# Surrogate-model predictions (not first-principles results)

ML-r2SCAN run on monoclinic CaCu2Sn2 [C2/m, monoclinic] finished: compression modulus = 67 GPa
ML-r2SCAN run on tetragonal ordered Ga0.5Al0.5NbO4 [I-4, tetragonal] finished: compression modulus = 217 GPa
ML-r²SCAN+rVV10 run on hexagonal MgF2 [P6_3mc, hexagonal] finished: compression modulus = 74 GPa
ML-r2SCAN run on monoclinic Ca3NiZn [C2/m, monoclinic] finished: compression modulus = 28.7 GPa
ML-PBEsol run on cubic CeCu6O8Cl [Fm-3m, cubic] finished: compression modulus = 159 GPa
ML-r²SCAN+U run on monoclinic NH5VSe2O7 [P2_1/m, monoclinic] finished: compression modulus = 33.7 GPa
ML-r²SCAN+U+rVV10 run on rhombohedral Ti4Ge(PO4)6 [R3, rhombohedral] finished: compression modulus = 73 GPa
ML-r²SCAN+U run on Zn6AgAu2F15 [P63] finished: compression modulus = 88 GPa
ML-r2SCAN run on YAuOs [Pnma] finished: compression modulus = 146 GPa
ML-r2SCAN run on tetragonal AgPdIn2Te4 [I-42m, tetragonal] finished: compression modulus = 47.6 GPa
ML-r2SCAN run on rhombohedral Ti3Pt2N2 [R-3m, rhombohedral] finished: compression modulus = 235 GPa
ML-r2SCAN run on GaSi4Te4S4 [P-3m1] finished: compression modulus = 17.7 GPa
ML-r²SCAN+U run on HfZr6Ti3Sn2O24 [I41md] finished: compression modulus = 213 GPa
ML-r2SCAN run on rhombohedral CaZr2S4 [R32, rhombohedral] finished: compression modulus = 73 GPa
ML-r²SCAN+rVV10 run on hexagonal Co3Si4Bi2Mo3P4 [P6_3/mmc, hexagonal] finished: compression modulus = 121 GPa
ML-r2SCAN run on cubic Ba4Gd2Zr3Co2O14 [Fm-3m, cubic] finished: compression modulus = 147 GPa
ML-r2SCAN run on Li2GeN2 [P21/c] finished: compression modulus = 92 GPa
ML-r²SCAN+rVV10 run on orthorhombic Na2BaAl4 [Ima2, orthorhombic] finished: compression modulus = 30.9 GPa
ML-r2SCAN run on tetragonal Mn5Si3 [I4/mcm, tetragonal] finished: compression modulus = 129 GPa
ML-r2SCAN run on cubic Sc2RuCo20B6 [Fm-3m, cubic] finished: compression modulus = 214 GPa
ML-r2SCAN run on cubic AgPO3 [I-43m, cubic] finished: compression modulus = 54 GPa
ML-r2SCAN run on YBeB3 [P4/mbm] finished: compression modulus = 163 GPa
ML-r²SCAN+rVV10 run on monoclinic Sc2NbSi [P2_1/m, monoclinic] finished: compression modulus = 100 GPa
ML-r2SCAN run on triclinic Cu2InSiTe2Se2 [P1, triclinic] finished: compression modulus = 52 GPa